crystal, method, remark, result
"InxGa1−xP (x = 0.3125)/InP interface, pseudomorphic on InP(110)", ML-HSE06 + SOC, this method failed a lab check, valence band offset (In0.3125Ga0.6875P relative to InP) 0.24 eV
"InxGa1−xP (x = 0.4375)/Al0.5Ga0.5As0.6875Sb0.3125 interface, pseudomorphic on In0.125Al0.875As(001)", ML-HSE06 + SOC, this method failed a lab check, valence band offset (In0.4375Ga0.5625P relative to Al0.5Ga0.5As0.6875Sb0.3125) -0.59 eV
"In0.375Ga0.625As0.0625Sb0.9375/In0.5Al0.4375Ga0.0625As interface, pseudomorphic on AlAs0.25Sb0.75(110)", ML-HSE06 + SOC, this method failed a lab check, valence band offset (In0.375Ga0.625As0.0625Sb0.9375 relative to In0.5Al0.4375Ga0.0625As) 0.97 eV
In0.4375Ga0.5625As/Al0.625Ga0.375As0.625P0.375 on GaAs(001), ML-HSE06 + SOC, this method failed a lab check, valence band offset (In0.4375Ga0.5625As relative to Al0.625Ga0.375As0.625P0.375) 0.63 eV
"In0.375Al0.625As0.3125Sb0.6875/In0.0625Al0.3125Ga0.625Sb interface, pseudomorphic on GaSb(001)", ML-HSE06 + SOC, this method failed a lab check, valence band offset (In0.375Al0.625As0.3125Sb0.6875 relative to In0.0625Al0.3125Ga0.625Sb) -0.29 eV
"GaAs1−xSbx (x = 0.5625)/InxAl1−xAs (x = 0.5) interface, pseudomorphic on In0.25Ga0.75As(001)", ML-HSE06 + SOC, this method failed a lab check, valence band offset (GaAs0.4375Sb0.5625 relative to In0.5Al0.5As) 0.81 eV
"MgS1−xSex (x = 0.4375)/HgxCd1−xS (x = 0.25) interface, pseudomorphic on GaAs(001)", ML-HSE06 + SOC, this method failed a lab check, valence band offset (MgS0.5625Se0.4375 relative to Hg0.25Cd0.75S) -0.61 eV
"GaSb/InSb interface, pseudomorphic on Cd0.625Mg0.375Te(110)", ML-HSE06 + SOC, this method failed a lab check, valence band offset (GaSb relative to InSb) 0.03 eV
"In0.3125Al0.125Ga0.5625P0.6875Sb0.3125/GaP interface, pseudomorphic on GaAs(001)", ML-HSE06 + SOC, this method failed a lab check, valence band offset (In0.3125Al0.125Ga0.5625P0.6875Sb0.3125 relative to GaP) 0.55 eV
"In0.0625Al0.9375As0.5625Sb0.4375/In0.9375Ga0.0625As0.4375P0.5625 interface, pseudomorphic on InP(001)", ML-HSE06 + SOC, this method failed a lab check, valence band offset (In0.0625Al0.9375As0.5625Sb0.4375 relative to In0.9375Ga0.0625As0.4375P0.5625) 0.17 eV
"InP/Al0.0625Ga0.9375As0.375P0.625 interface, pseudomorphic on AlAs0.0625P0.9375(110)", ML-HSE06 + SOC, this method failed a lab check, valence band offset (InP relative to Al0.0625Ga0.9375As0.375P0.625) 0.25 eV
In0.375Al0.5Ga0.125N/Al0.4375Ga0.5625N on Al0.1875Ga0.8125N(0001), ML-HSE06 + SOC, this method failed a lab check, valence band offset (In0.375Al0.5Ga0.125N relative to Al0.4375Ga0.5625N) 0.48 eV
"In0.375Al0.4375Ga0.1875As/MgSe1−xTex (x = 0.0625) interface, pseudomorphic on GaSb(110)", ML-HSE06 + SOC, this method failed a lab check, valence band offset (In0.375Al0.4375Ga0.1875As relative to MgSe0.9375Te0.0625) 1.46 eV
"InP/In0.375Al0.4375Ga0.1875P interface, pseudomorphic on GaP(001)", ML-HSE06 + SOC, this method failed a lab check, valence band offset (InP relative to In0.375Al0.4375Ga0.1875P) 0.46 eV
"AlP1−xSbx (x = 0.75)/InxAl1−xAs (x = 0.5625) interface, pseudomorphic on GaSb(001)", ML-HSE06 + SOC, this method failed a lab check, valence band offset (AlP0.25Sb0.75 relative to In0.5625Al0.4375As) 0.21 eV
"Si/AlAs1−xSbx (x = 0.4375) interface, pseudomorphic on InAs(001)", ML-HSE06 + SOC, this method failed a lab check, valence band offset (Si relative to AlAs0.5625Sb0.4375) 0.27 eV
"InxGa1−xAs (x = 0.9375)/AlAs1−xSbx (x = 0.75) interface, pseudomorphic on In0.125Al0.875Sb(001)", ML-HSE06 + SOC, this method failed a lab check, valence band offset (In0.9375Ga0.0625As relative to AlAs0.25Sb0.75) -0.04 eV
"Si1−xGex (x = 0.125)/In0.1875Ga0.8125As0.3125P0.6875 interface, pseudomorphic on Ge(110)", ML-HSE06 + SOC, this method failed a lab check, valence band offset (Si0.875Ge0.125 relative to In0.1875Ga0.8125As0.3125P0.6875) 0.24 eV
"GaP1−xSbx (x = 0.375)/Zn0.75Cd0.25S0.375Se0.625 interface, pseudomorphic on GaAs(001)", ML-HSE06 + SOC, this method failed a lab check, valence band offset (GaP0.625Sb0.375 relative to Zn0.75Cd0.25S0.375Se0.625) 1.30 eV
"InxGa1−xAs (x = 0.875)/Al0.0625Ga0.9375As0.75Sb0.25 interface, pseudomorphic on InP(001)", ML-HSE06 + SOC, this method failed a lab check, valence band offset (In0.875Ga0.125As relative to Al0.0625Ga0.9375As0.75Sb0.25) -0.16 eV
In0.6875Ga0.3125As/In0.5Al0.4375Ga0.0625As0.875Sb0.125 on GaAs(001), ML-HSE06 + SOC, this method failed a lab check, valence band offset (In0.6875Ga0.3125As relative to In0.5Al0.4375Ga0.0625As0.875Sb0.125) 0.06 eV
"AlAs1−xPx (x = 0.875)/AlAs1−xPx (x = 0.4375) interface, pseudomorphic on GaAs(001)", ML-HSE06 + SOC, this method failed a lab check, valence band offset (AlAs0.125P0.875 relative to AlAs0.5625P0.4375) -0.14 eV
"GaSb/In0.5Al0.5As0.875Sb0.125 interface, pseudomorphic on InP(001)", ML-HSE06 + SOC, this method failed a lab check, valence band offset (GaSb relative to In0.5Al0.5As0.875Sb0.125) 0.94 eV
Al0.75Ga0.25As/In0.9375Ga0.0625As0.625P0.375 on GaAs(001), ML-HSE06 + SOC, this method failed a lab check, valence band offset (Al0.75Ga0.25As relative to In0.9375Ga0.0625As0.625P0.375) -0.52 eV
"InxAl1−xAs (x = 0.5625)/GaAs1−xSbx (x = 0.75) interface, pseudomorphic on CdS0.4375Se0.5625(110)", ML-HSE06 + SOC, this method failed a lab check, valence band offset (In0.5625Al0.4375As relative to GaAs0.25Sb0.75) -0.75 eV
"ZnxCd1−xSe (x = 0.1875)/ZnSe1−xTex (x = 0.6875) interface, pseudomorphic on Zn0.375Cd0.625Se(001)", ML-HSE06 + SOC, this method failed a lab check, valence band offset (Zn0.1875Cd0.8125Se relative to ZnSe0.3125Te0.6875) -0.65 eV
"InxGa1−xAs (x = 0.3125)/Ge interface, pseudomorphic on In0.375Ga0.625As(001)", ML-HSE06 + SOC, this method failed a lab check, valence band offset (In0.3125Ga0.6875As relative to Ge) -0.57 eV
In0.8125Al0.1875As/Al0.25Ga0.75As0.0625Sb0.9375 on InP(001), ML-HSE06 + SOC, this method failed a lab check, valence band offset (In0.8125Al0.1875As relative to Al0.25Ga0.75As0.0625Sb0.9375) -0.73 eV
"Si1−xGex (x = 0.875)/Zn0.375Cd0.1875Mg0.4375S0.375Se0.625 interface, pseudomorphic on GaAs(001)", ML-HSE06 + SOC, this method failed a lab check, valence band offset (Si0.125Ge0.875 relative to Zn0.375Cd0.1875Mg0.4375S0.375Se0.625) 1.94 eV
In0.125Al0.6875Ga0.1875N/Al0.5625Ga0.4375N on Al0.1875Ga0.8125N(10−10), ML-HSE06 + SOC, this method failed a lab check, valence band offset (In0.125Al0.6875Ga0.1875N relative to Al0.5625Ga0.4375N) 0.02 eV
"In0.25Al0.3125Ga0.4375N/AlxGa1−xN (x = 0.3125) interface, pseudomorphic on Al0.125Ga0.875N(0001)", ML-HSE06 + SOC, this method failed a lab check, valence band offset (In0.25Al0.3125Ga0.4375N relative to Al0.3125Ga0.6875N) 0.29 eV
"AlAs1−xPx (x = 0.25)/AlAs1−xSbx (x = 0.125) interface, pseudomorphic on GaAs(110)", ML-HSE06 + SOC, this method failed a lab check, valence band offset (AlAs0.75P0.25 relative to AlAs0.875Sb0.125) -0.41 eV